Surrogate-model predictions for real and hypothetical materials (not simulated directly)

At the ML-r2SCAN+rVV10 level, amorphous Ga61Ge18In12Zr9 oxide (remark: a learned potential made the glass) shows a Young's modulus of 108 GPa. According to ML-r2SCAN, the Ba-Ni-In compound BaNi$_{10}$In (space group Pmmm, orthorhombic) has an unscreened plasma frequency of 3.61 eV. At the ML-r2SCAN level, Mg$_8$PbGe$_7$As$_{12}$P$_4$ (space group P1, triclinic) shows a formation enthalpy of -0.33 eV/atom. According to an ML model of the study of a defect (r2SCAN+rVV10, against HSE06's band edges, with one trapped carrier's self-interaction removed), a sulfur-on-carbon substitution in PtCOI$_2$ (space group C2/c, monoclinic) (remark: further charges may be stable) has a defect formation energy for a midgap Fermi level, minimized over the allowed atomic chemical potentials of 2.07 eV. At the ML-r2SCAN+U level, ScAl2Fe2BiO10 (space group R3) (remark: without LO-TO splitting) shows a highest phonon wavenumber at q = 0 (without LO–TO splitting) of 711 cm-1. According to ML-r2SCAN+U and HSE06, Na$_3$(CO$_3$)Cl (space group R$\bar{3}$c, rhombohedral) has a static dielectric constant κ of 5.55. At the ML-r2SCAN level, a dilute Mo solute in Fe (space group Fm$\bar{3}$m, cubic) shows a solution energy relative to the elemental solute of 0.43 eV. At the ML-r2SCAN level, Cr$_2$Mn$_2$SiB$_4$ (space group Immm, orthorhombic) shows a predicted energy band gap of 0.00 eV. According to ML-r2SCAN+D3, glassy ScGaS (atomic ratio Sc:Ga:S = 21:18:61) (remark: a learned potential made the glass) has a formation energy per atom of -1.30 eV/atom. According to ML-r2SCAN, Sc4Ge2Pt6W (space group I4/mmm) has a predicted energy band gap of 0.00 eV. At the ML-r2SCAN+rVV10 level, glassy In–Ge–Si–Sn–O (17.4 at.% In, 12.7 at.% Ge, 3.3 at.% Si, 2.9 at.% Sn and 63.8 at.% O) (remark: a learned potential made the glass) shows a formation energy per atom of -1.87 eV/atom. According to ML-r2SCAN, glassy Si–Al–O–N (21.5 at.% Si, 16.9 at.% Al, 48 at.% O and 13.6 at.% N) (remark: a learned potential made the glass) has a static relative permittivity of 6.74. At the ML-r2SCAN level, Pb2Hg7 (space group P-3m1) shows a modulus of elasticity in shear of 4.55 GPa. At the ML-r2SCAN level, the Sr-Ni-Ga compound SrNiGa$_4$ (space group Cmcm, orthorhombic) shows a bulk modulus B of 69 GPa. At the ML-r2SCAN+rVV10 level, Tl$_2$Hg$_3$Br$_8$ (thallium mercury bromide) (space group C2/m, monoclinic) shows a predicted energy band gap of 2.42 eV. At the ML-r2SCAN level, Tb(SeO3)Cl (space group Pnma) shows an ion-clamped dielectric constant of 3.13.